Task: estimate the ML-HSE result for a vacant H site (VH) in monoclinic Na₂HPO₃·H₂O [P2₁/c] (remark: further charges may be stable).
Answer: acceptor level (-/0) above E_v 1.88 eV

Task: estimate the ML-r2SCAN with HSE06 band edges result for Si on the As site (SiAs) in monoclinic As1 Au1 Ge1 [C2] (remark: further charges may be stable).
Answer: acceptor level (-/0) above E_v 0.00 eV

Task: estimate the ML-HSE result for In on the Sn site (InSn) in tetragonal cadmium tin diphosphide (CdSnP₂) [I4̄2d] (remark: further charges may be stable).
Answer: acceptor level (-/0) above E_v 0.02 eV

Q: What does ML-DD-RSH-CAM give for C on the O site (CO) in orthorhombic Ge1 O7 Ta2 [Ibam] (remark: further charges may be stable)?
A: The acceptor level (-/0) above E_v is 4.10 eV.

Task: estimate the ML-DD-RSH-CAM result for Si on Sb's site in BaSb2B2O7 [R32] (remark: further charges may be stable).
Answer: acceptor level (-/0) above E_v 3.42 eV

Q: What does ML-HSE give for N on the Se site (NSe) in tetragonal Ag1 In2 P1 Se2 [I4̄m2] (remark: further charges may be stable)?
A: The acceptor level (-/0) above E_v is 0.44 eV.

Q: What does ML-HSE give for F on the O site (FO) in monoclinic calcium pyrotantalate (Ca₂Ta₂O₇) [C2/m] (remark: further charges may be stable)?
A: The acceptor level (-/0) above E_v is 5.59 eV.

Q: What does ML-DD-RSH-CAM give for Cl on the S site (ClS) in hexagonal Cu1 S7 Sn1 Tb3 [P6₃] (remark: further charges may be stable; 4f levels left out)?
A: The acceptor level (-/0) above E_v is 2.31 eV.

Task: estimate the ML-HSE result for a vacant K site (VK) in orthorhombic K2 Mg1 O2 [Pbcn] (remark: further charges may be stable).
Answer: acceptor level (-/0) above E_v 0.64 eV

Task: estimate the ML-HSE result for a vacant B site (VB) in hexagonal Ag1 B1 Te2 [P6̄m2] (remark: further charges may be stable).
Answer: acceptor level (-/0) above E_v 0.21 eV

Q: What does ML-HSE give for Cu vacancy in Cu2GaAlTe4 [I-4] (remark: further charges may be stable)?
A: The acceptor level (-/0) above E_v is 0.03 eV.

Q: What does ML-HSE give for a vacant Mg site (VMg) in orthorhombic Mg3 O7 Ti2 [Cmc2₁] (remark: further charges may be stable)?
A: The acceptor level (-/0) above E_v is 1.19 eV.

Task: estimate the ML-DD-RSH-CAM result for a vacant Cu site (VCu) in triclinic Cu6 Hf3 S4 Se3 Te2 [P1] (remark: further charges may be stable).
Answer: acceptor level (-/0) above E_v 0.04 eV

Q: What does ML-r2SCAN+rVV10 with HSE06 band edges give for N on the Se site (NSe) in monoclinic Al8 As1 P3 Se6 [Cc] (remark: further charges may be stable)?
A: The acceptor level (-/0) above E_v is 0.37 eV.

Task: estimate the ML-r2SCAN with HSE06 band edges result for S on N's site in CaMg3TiN4 [I41/a] (remark: further charges may be stable).
Answer: acceptor level (-/0) above E_v 3.26 eV

Q: What does ML-HSE give for Mg on Sc's site in BiSc(BO3)2 [R-3] (remark: further charges may be stable)?
A: The acceptor level (-/0) above E_v is 0.33 eV.